These calculated values have been blurred a little, so none is exact.

Note that the approximate r²SCAN (Ansatz, unrelaxed, k points: 2) change in n-type Schottky barrier height for Ga substituting for Si in plane 3 (site 2, 4 Si neighbors) at the a-Ti0.50Si0.50/Si interface, sample 1 is 0.55 eV.
The approximate r²SCAN (VASP, relaxed, spin orbit: False) change in n-type Schottky barrier height for the In-for-Ge substitution at plane 3, site 2 (3 Ge + 1 Si coordination) in a-Ni0.50(Si,Ge)0.50-on-Si0.5Ge0.5 contact sample 3 is 0.13 eV.
The entry for Ga substituting for Si in atomic plane 3 of the interface between amorphous Ti0.50(Si,Ge)0.50 and Si0.5Ge0.5 (site 2, coordinated by 2 Ge and 2 Si, sample 12) records the approximate r²SCAN (Ansatz, unrelaxed) change in n-type Schottky barrier height as about 0.53 eV.
What does approximate r²SCAN (VASP, relaxed, k points: 4, spin orbit: False) give for the change in n-type Schottky barrier height of the In-for-Ge substitution at plane 3, site 3 (2 Ge + 2 Si coordination) in a-Ti0.50(Si,Ge)0.50-on-Si0.5Ge0.5 contact sample 10? 0.21 eV.
The approximate r²SCAN (VASP, relaxed, k points: 4) change in n-type Schottky barrier height for the Ga-for-Ge substitution at plane 3, site 3 (2 Ge + 2 Si coordination) in a-Ti0.50(Si,Ge)0.50-on-Si0.5Ge0.5 contact sample 10 is 0.4 eV.
